Estimates for ideal, clean interfaces

ML-predicted r2SCAN+rVV10 gives P42/nmc ZrO2(101) on I-42d CuGaS2(101) a work of separation of 0.9 J/m².

ML-predicted r2SCAN+rVV10 gives a L12 HfIr3 (100)/L12 trinickel silicide (100) stack a work of separation of 5.5 J/m².